Machine-learning estimates, not calculations

ML-r2SCAN+rVV10 predicts that the Nb3S4(10-10)/GaAs(110) interface (remark: this method failed a lab check: work of separation) has a work of separation W_sep of 1.1 J/m². ML-r2SCAN+rVV10 predicts that the Be(10-11)/Mg3Sb2(01-11) interface (remark: this method failed a lab check: work of separation) has a work of separation W_sep of 1.1 J/m². ML-r2SCAN+rVV10 gives the Y3GaO6(110)/tetragonal BaTiO3(110) interface a work of separation W_sep of 1.5 J/m². ML-r2SCAN+rVV10 gives the SiC(110) (F-43m)/Cu2HgSiTe4(110) interface a work of separation W_sep of 1.1 J/m². ML-r2SCAN+rVV10 predicts that Pnma Ca2SiO4(010) on R-3c InF3(01-12) has a work of separation W_sep of 2 J/m². ML-r2SCAN+rVV10 gives the Au(100)/Ni3Si(110) interface a work of separation W_sep of 3.3 J/m². ML-r2SCAN+rVV10 predicts that Pm-3m TbHg(100) on P63/mcm Ta5N6(0001) has a work of separation W_sep of 3.3 J/m². ML-r2SCAN+rVV10 predicts that the NiAl(110)/Fe3O4(100) interface has a work of separation W_sep of 2 J/m². ML-r2SCAN+rVV10 predicts that the Cu3VSe4(100)/orthorhombic CaSnO3(010) interface has a work of separation W_sep of 1 J/m². ML-r2SCAN+rVV10 gives I41/amd YSi2(001) on Fm-3m BaTe(100) (remark: this method failed a lab check: work of separation) a work of separation W_sep of 0.6 J/m². ML-r2SCAN+rVV10 gives the MgAg(110)/Be(10-11) interface a work of separation W_sep of 2.1 J/m². ML-r2SCAN+rVV10 gives I4/mmm In(101) on Pm-3m AuZn(100) a work of separation W_sep of 1.7 J/m². ML-r2SCAN+rVV10 predicts that Pnnm In4Se3(010) on P63mc KSnAs(10-10) has a work of separation W_sep of 0.5 J/m². ML-r2SCAN+rVV10 gives the K(111)/Dy(10-11) interface a work of separation W_sep of 0.6 J/m². ML-r2SCAN+rVV10 gives Co(0001) in contact with Sn-terminated Zr2SnC(0001) (211 MAX type) (remark: this method has passed no lab check, and failed one on pairs that react) a work of separation W_sep of 3.3 J/m². ML-r2SCAN+rVV10 gives the Ba2OTe(001)/SrIn2P2(0001) interface a work of separation W_sep of 0.7 J/m². ML-r2SCAN+rVV10 predicts that the YSi(010)/Cu6Sn5(110) interface has a work of separation W_sep of 2.2 J/m². ML-r2SCAN+rVV10 gives Fm-3m Cu(100) on Pm-3m HfRu(110) a work of separation W_sep of 3.7 J/m². ML-r2SCAN+rVV10 gives the Cr3C2(001)/TaRu(110) interface a work of separation W_sep of 5.4 J/m². ML-r2SCAN+rVV10 predicts that I4/mmm SrGa4(112) on F-43m YNiSb(110) (remark: this method failed a lab check: work of separation) has a work of separation W_sep of 1.6 J/m². ML-r2SCAN+rVV10 gives the Dy(10-10)/YAg(100) interface a work of separation W_sep of 2.3 J/m². ML-r2SCAN+rVV10 gives the LaRh(010)/Ba2SnO4(001) interface (remark: this method failed a lab check: work of separation) a work of separation W_sep of 1.6 J/m². ML-r2SCAN+rVV10 gives the ScSb(100)/MnPt(110) interface a work of separation W_sep of 2.3 J/m². ML-r2SCAN+rVV10 gives R-3m Ti5Al2C3(0001) on Fm-3m Co2MnAl(111) a work of separation W_sep of 4.8 J/m². ML-r2SCAN+rVV10 gives the BaAg5(0001)/ε-GaSe(0001) interface (remark: this method failed a lab check: work of separation) a work of separation W_sep of 0.6 J/m². ML-r2SCAN+rVV10 gives V(110) in contact with SiO2(111) (α-cristobalite structure) (remark: this method failed a lab check: a work of adhesion's change between two substrates) a work of separation W_sep of 1.7 J/m². ML-r2SCAN+rVV10 predicts that the ScSe(100)/hexagonal GaN(10-10) interface (remark: this method failed a lab check: work of separation) has a work of separation W_sep of 1.6 J/m². ML-r2SCAN+rVV10 gives the V(100)/YGe(001) interface a work of separation W_sep of 2.6 J/m². ML-r2SCAN+rVV10 predicts that the monoclinic MoO2(10-1)/Sr4As2O(101) interface (remark: this method failed a lab check: work of separation) has a work of separation W_sep of 1.1 J/m². ML-r2SCAN+rVV10 predicts that P-3m1 PtS2(0001) on R-3m NaScO2(10-14) has a work of separation W_sep of 0.4 J/m². ML-r2SCAN+rVV10 gives the NiB(111)/AlTi4N3(0001) interface a work of separation W_sep of 5.1 J/m². ML-r2SCAN+rVV10 predicts that the GeS(100)/Cs2S(101) interface has a work of separation W_sep of 0.4 J/m².